crystal	symmetry	case	functional	remark	result
bilayer VF4	-	-	ML-r2SCAN+rVV10	this method failed a lab check	work of separation W_sep 0.268 J m⁻²
Cu(BrO3)2	Pmc2_1	-	ML-r2SCAN+U+rVV10	-	predicted bandgap 1.97 eV
La2Ni4InP3	P-4m2	(112) surface	ML-r2SCAN	-	meta-GGA (r2SCAN) adsorption energy for *F -1.89 eV
Zr21.1Si11.3Al4O49.7N14 glass	-	-	ML-r2SCAN+rVV10	a learned potential made the glass	per-atom formation energy -2.92 eV/atom
LaTaON2	Pna21	-	ML-r2SCANh	-	optical permittivity ε_opt 7.77
LaSb(110) (F-43m) covered by YN(100)	-	-	ML-r2SCAN+rVV10 with HSE06 band edges	-	valence band offset of the film with respect to the substrate -0.64 eV
NaSrVF6	P4_2nm	-	ML-HSE06	-	optical permittivity ε_opt 2.05
TlIn5As6	P31m	-	ML-r2SCAN+rVV10	-	shear elastic modulus 26.7 GPa
Co3Si3Au	P1	-	ML-r2SCAN	-	predicted bandgap 0.00 eV
Mg9Zn2InSe12	Cm	(100) surface	ML-r2SCAN	-	surface energy σ 0.46 J m⁻²
barium iodate	Pbcn	N substitutional on O, in the growth that favours it most	ML-r2SCAN with HSE06 band edges	further charges may be stable	defect formation energy with E_F halfway between the VBM and CBM 4.05 eV
gallium-germanium-tellurium glass (23 at.% Ga, 17 at.% Ge and 60 at.% Te)	-	-	ML-r2SCAN with HSE06's shift	a learned potential made the glass; this method failed a lab check	predicted Tauc gap energy E_T 0.72 eV